Estimates for ideal, clean interfaces

crystal	method	remark	work of separation W_sep [J m⁻²]
Fm-3m Cu(110) on P2/c GdTaO4(001)	surrogate r²SCAN+rVV10	this method failed a lab check: work of separation	1.07
cubic SrTl(110) deposited on tetragonal CaCrO4(101)	surrogate r²SCAN+rVV10	this method failed a lab check: work of separation	1.69
Be(0001)/Ru-terminated RuSi(111) (caesium chloride type) interface	surrogate r²SCAN+rVV10	this method has passed no lab check, and failed one on pairs that react	3.75
R-3m BaNiF6(11-20) on Pnma LaLuO3(100)	surrogate r²SCAN+rVV10	-	1.21
Fm-3m DyH2(111) on Pna21 MgSiN2(100)	surrogate r²SCAN+rVV10	this method failed a lab check: work of separation	1.77
cubic TmIn3(100) deposited on hexagonal Pm(0001)	surrogate r²SCAN+rVV10	-	2.35
hexagonal Hf5Si3(10-11) deposited on orthorhombic ScGe2(021)	surrogate r²SCAN+rVV10	-	2.95
Fe(110) on AlN(11−20) (wurtzite structure)	surrogate r²SCAN+rVV10	this method failed its lab check	2.57
C2/m NbAs2(001) on P-3m1 MgBr2(0001)	surrogate r²SCAN+rVV10	this method failed a lab check: work of separation	0.33
R-3m PdCoO2(01-12) on R-3m KBiS2(10-14)	surrogate r²SCAN+rVV10	this method failed a lab check: work of separation	0.78
orthorhombic Cu3Sn(100) deposited on orthorhombic Bi2MoO6(120)	surrogate r²SCAN+rVV10	this method failed a lab check: work of separation	0.88
tetragonal PdHg(101) deposited on cubic PbS(100)	surrogate r²SCAN+rVV10	this method failed a lab check: work of separation	0.93
cubic CoSi(110) deposited on cubic YNi2(111)	surrogate r²SCAN+rVV10	-	3.75
Y(0001)/TaN(11−20) (ε-TaN structure) interface	surrogate r²SCAN+rVV10	this method has passed no lab check, and failed one on pairs that react	3.42
hexagonal Tc(0001) deposited on tetragonal AgGaTe2(103)	surrogate r²SCAN+rVV10	this method failed a lab check: work of separation	2.17
Os(0001) on InTaO4(−111) (wolframite structure)	surrogate r²SCAN+rVV10	this method failed a lab check: a work of adhesion's change between two substrates	1.55